# Properties predicted by machine learning for known or invented materials (not first-principles results)

SnAu2CdS4 (P-42c, #112), (101) slab by ML-r²SCAN → surface energy per unit area 0.3 J m-2